Estimates, from a fitted model

For each compound: ML-estimated energy gap [eV]; ML-estimated shear modulus [gigapascals]
Ga2 N4 Zn3 | 2.3 90
K1 Te2 Y1 | 2.4 19
Ge1 Li2 Se3 | 2.2 13
Ag2 Mo1 Se4 | 1.3 10
Li$_{0.95}$Mg$_{0.05}$Cu$_3$Sn$_2$O$_6$ (C2/c) | 2.2 42
Al1 Cd2 S6 Te2 Tm3 | 2.3 24
Ga3Te2.15Se0.85 | 1.6 17
Al2 As4 Mg1 Sn1 | 1.7 32
Sn$_{0.4}$Ca$_{0.6}$Se | 1.4 27
Sb2 Se5 Sn2 | 0.79 19
Er1 O9 W2 Y1 | 4.0 55
As1 Ga4 Mg2 Nb1 Se9 | 1.8 21
SrV$_{1.2}$As$_{1.8}$O$_8$ | 2.3 41
Rb$_{0.3}$K$_{0.7}$DyS$_2$ | 3.8 29
Li1 P2 | 1.9 25
F2 K2 O6 Se2 Zr1 | 4.8 20
BaSiSnS5 | 2.9 18
CuCSNCl$_{0.004}$I$_{0.036}$ | 3.8 15
Cu1 Hg2 In1 Se4 | 0.42 18
Li0.94As0.06SiB6 | 2.3 140
CoFeO3 | 1.5 90
Pb$_{0.71}$Sr$_{0.29}$Se (Fm-3m) | 1.0 26
K2BaP2O6 (Pna21) | 6.9 21
Co1 O7 Sb1 Tb2 | 2.3 80
Sn1 Te3 Tl2 | 0.34 11
Rb₀.₂₅K₀.₇₅ErO₂ | 5.9 54
Pd$_{0.75}$Mg$_{0.25}$Cl$_2$ | 2.0 10
K3Tb2YbTe6 (C2/m) | 1.7 17
P2S5 | 3.1 8
Al0.9Ga0.1As | 2.2 43
BaNb$_2$Sb$_{0.08}$P$_{1.92}$O$_{11}$ | 3.5 47
Ba2 Ga2 Mg1 O6 | 4.8 46